Machine-learning estimates, not calculations

cubic PbSe(100)/cubic Mg2Ge(110) interface / ML-r²SCAN+rVV10 / ideal work of separation 1.15 J/m²
orthorhombic NiSb2(110)/tetragonal BaSrTi2O6(100) [perovskite (110)] interface / ML-r²SCAN+rVV10 (remark: this method failed a lab check: work of separation) / ideal work of separation 0.81 J/m²
Pm-3m TbHg(110) on Immm RbO(001) / ML-r²SCAN+rVV10 (remark: this method failed a lab check: work of separation) / ideal work of separation 0.4 J/m²
orthorhombic HfGe2(010)/rhombohedral Pd20Te7(01-12) interface / ML-r²SCAN+rVV10 / ideal work of separation 2.92 J/m²
hexagonal MoP(0001)/tetragonal PbClF(001) interface / ML-r²SCAN+rVV10 (remark: this method failed a lab check: work of separation) / ideal work of separation 1.31 J/m²
orthorhombic SrV2O6(001)/cubic Ge(110) interface / ML-r²SCAN+rVV10 / ideal work of separation 0.7 J/m²
orthorhombic Cr3C2(001)/cubic ScRh3(100) interface / ML-r²SCAN+rVV10 / ideal work of separation 5.64 J/m²
P4/mmm TiAl(101) on P6422 TaSi2(0001) / ML-r²SCAN+rVV10 / ideal work of separation 4.41 J/m²
cubic Pt(110)/cubic Ca(111) interface / ML-r²SCAN+rVV10 / ideal work of separation 4.16 J/m²
tetragonal Ta2B(001)/cubic Li2Se(110) interface / ML-r²SCAN+rVV10 (remark: this method failed a lab check: work of separation) / ideal work of separation 1.22 J/m²
cubic Fe3Al(100)/cubic TiNiSn(100) interface / ML-r²SCAN+rVV10 (remark: this method failed a lab check: work of separation) / ideal work of separation 3.43 J/m²
orthorhombic AlInN2(110) [wurtzite (10-10)]/trigonal SrZn2As2(10-11) interface / ML-r²SCAN+rVV10 / ideal work of separation 1.28 J/m²